Estimates, from a fitted model

Columns: ML-estimated enthalpy of formation [eV/atom]; ML-estimated atomic volume [Å³]
UWO6 = -2.7 16.19
NpZn0.12Fe1.88 = -0.10 15.41
U2N = -0.59 16.74
K4U3Se14 = -1.1 29.3
LaVPo3O10 = -1.9 14.73
TiUO4 = -3.5 12.50
LiUS3 = -1.6 21.4
Cs2RbPuCl6 = -2.4 36.9
AlGePu = -0.63 20.7
CdIrNp4 = -0.25 22.6
K4NpO5 = -2.4 17.87
U2GeH4O10 = -2.2 12.77
K2Tm2U3H2O14 = -3.0 14.12
Y2.91Th0.09Fe5O12 = -2.6 11.90
Pa2Ag3Br13 = -1.2 31.5
GeH4S10U2 = -0.79 21.6